Predictions of a model fitted to DFT for materials that may not exist (not simulated directly).

ML-r²SCAN+rVV10 run on SnGa4In5 [Cm] finished: predicted band gap = 0.0 eV
ML-r²SCAN run on Mo2La16Ba9O39 [I-4] finished: electronic permittivity by r2SCAN = 4.2
ML-r²SCAN+rVV10 with HSE06 band edges run on NaF(100)/triclinic HfZrO4(101) [baddeleyite (-101)] interface finished: valence offset (film less substrate) = -3.0 eV
ML-r²SCAN run on Mn3Bi2S2 [I213] (remark: without LO-TO splitting) finished: top optical phonon = 306 cm⁻¹